Estimates, from a fitted model

# ML-estimated band gap [eV]; ML-estimated characteristic Debye temperature [kelvins]; ML-estimated total thermal conductivity [W/(m K)]; ML-estimated melting temperature T_m [K]
Al2BaSe4 is 4.2, 226, 1.41, 1494
BaScTe3 is 0.67, 183, 1.47, 1464
K1.9Rb0.1S3 is 2.3, 233, 1.25, 670
P2Rb2Sn [Ibam] is 1.7, 178, 1.29, 936
K2Se8Sn3Zn is 2.0, 163, 0.72, 887
SeTe2Zn3 is 2.2, 241, 5.9, 1552
BaF7Ti2 is 4.3, 360, 1.46, 1180
O16P3Pb2Tl3Y2 is 3.3, 296, 1.22, 1353
GaN0.97Sb0.03 is 2.6, 608, 53, 2119
Li4S4Sn is 3.2, 327, 2.75, 1137
Bi2BrCl2NaSe2 is 1.6, 168, 0.52, 788
Sr3Gd0.6Al1.4Si3O12 [Ia-3d] is 6.8, 557, 2.55, 2024
Dy2KS4Tl is 2.5, 232, 1.37, 1627
B5S8Tl is 2.7, 246, 2.03, 815
Ag4TeS0.12N1.88O6 is 2.3, 174, 0.497, 710
VO1.5Se0.5 is 0.65, 341, 2.67, 1353
LaSc0.9B0.1O3 is 5.8, 517, 3.85, 2463
GeMoS4 is 1.6, 284, 7.6, 1200
HfAs2O7 is 5.2, 398, 5.8, 1614
GaScTe3 is 0.68, 191, 1.37, 1192
HoO4RbTi is 4.0, 386, 1.71, 1799
CsPbCl0.3F2.7 [Pnma] is 4.2, 160, 0.50, 839
CrCs2Se4 [Pnma] is 1.2, 124, 0.66, 895
CaCuFSe is 2.9, 303, 1.69, 1466